{"compound": "monolayer hafnium disulfide on a thallium(10-10) electrode", "method": "ML-r²SCAN+rVV10 with HSE06 band edges", "remark": "this method failed a lab check", "Schottky barrier to the conduction band [eV]": 0.24}
{"compound": "NiIr4", "space_group": "I4/m", "system": "(231) surface plane", "method": "ML-r²SCAN+rVV10", "WF [eV]": 5.17}